Estimated by a model fitted to DFT

When terbium(10-10) on a magnesium silicide (111) substrate is calculated with ML-estimated r2SCAN+rVV10 (remark: this method failed a lab check: work of separation), the work per unit area to separate the interface into two free surfaces is 1.7 J m-2.

When Cu(001) on Li3PO4(110) (lithiophosphate structure) is calculated with ML-estimated r2SCAN+rVV10 (remark: this method failed a lab check: a work of adhesion's change between two substrates), the reversible work per unit area to separate the interface into two free surfaces is 0.6 J m-2.

When lead selenide (111) on a hexagonal zinc sulfide (0001)B substrate is calculated with ML-estimated r2SCAN+rVV10, the work per unit area to separate the interface into two free surfaces is 0.34 J m-2.

When Fm-3m Au(100) on Fm-3m SnTe(100) is calculated with ML-estimated r2SCAN+rVV10 (remark: this method failed a lab check: work of separation), the work per unit area to separate the interface into two free surfaces is 1.26 J m-2.